Output of a DFT surrogate for real and hypothetical materials (not calculations).

compound; symmetry; method; result
CaP6Sr8; R-3, No. 148; ML-HSE06 with spin-orbit coupling where it matters, averaged at 300 K; HSE06 mean hole effective mass m_h* 0.63 mₑ
Ac2MgN4Si; P21/m, No. 11; ML-r²SCAN; G 61 GPa